These calculated values have been blurred a little, so none is exact.

The approximate hybrid DFT (HSE06) value of the metastable (-1/-2) double acceptor level above the valence band for Hf on La's site next to interstitial O in hexagonal La2O3 (P-3m1) is 5.06 eV.
For a F dopant on an O site adjacent to a vacant Ge site (F_O–Va_Ge) in alpha-quartz GeO2 (#152) (remark: F_O–v_Ge can rearrange into a lower defect), approximate DFT (r2SCAN) gives the metastable (-1/-2) double acceptor level above the valence band as 3.7 eV.
With approximate DFT (r2SCAN), the metastable (+2/+1) double donor level above the valence band for Hf on In's site next to a vacancy of O in InGaZnO4 (P2/m, an ordered alloy) is 1.5 eV.
Next is C on P's site next to C on P's site in zinc-blende InP (F-43m) (remark: the host may rearrange around C_P–C_P(0)), where approximate hybrid DFT (HSE06) puts the metastable (+1/0) donor level above the valence band at 0.70 eV.
The approximate DFT (r2SCAN) functional places the metastable (-1/-2) double acceptor level above the valence band for a Sn dopant on a Ga site adjacent to a vacant Ga site (Sn_Ga–Va_Ga) in monoclinic Ga2O3 (remark: Sn_Ga–v_Ga can rearrange into a lower defect) at 1.4 eV.
When a C dopant on an O site (C_O) in rutile SnO2 (#136) is treated with approximate hybrid DFT (HSE06), the metastable (+3/+2) triple donor level above the valence band is about 1.24 eV.
Result for a N dopant on an O site adjacent to a vacant In site (N_O–Va_In) in bixbyite In2O3, approximate DFT (r2SCAN) level, metastable (+2/+1) double donor level above the valence band: 1.42 eV.
Note on a Mg dopant on a Hf site adjacent to a Nb dopant on a Hf site (Mg_Hf–Nb_Hf) in monoclinic HfO2: metastable (0/-1) acceptor level above the valence band with approximate hybrid DFT (HSE06) is 0.63 eV.
As for a Ca dopant on an Al site adjacent to a Ge dopant on an Al site (Ca_Al–Ge_Al) in α-Al2O3 (#167), the metastable (-1/-2) double acceptor level above the valence band with approximate DFT (r2SCAN) comes out at 4.60 eV.
When Si on Hf's site next to Si on Hf's site in monoclinic HfO2 (P21/c) (remark: some electrons of Si_Hf–Si_Hf(-4) may be the host's own; Si_Hf–Si_Hf(-4) may not be converged) is treated with approximate hybrid DFT (HSE06), the metastable (-3/-4) transition level above the valence band is 5.56 eV.
Approximate DFT (r2SCAN) predicts the metastable (+1/0) donor level above the valence band for a C dopant on an O site adjacent to an In dopant on a Hf site (C_O–In_Hf) in monoclinic HfO2 to be 3.4 eV.
Our approximate PBE0 estimate of the metastable (-4/-5) transition level above the valence band for a vacant O site adjacent to a vacant Zr site (Va_O–Va_Zr) in HfZrO4 (#7, compositionally ordered alloy) is about 6.3 eV.
The approximate hybrid DFT (HSE06) number for the metastable (+6/+5) transition level above the valence band of a S dopant on an O site adjacent to the O self-interstitial (S_O–O_i) in monoclinic HfO2 (remark: S_O–O_i(+6) has rearranged away from the named sites; S_O–O_i(+6) may not be converged) is 1.85 eV.
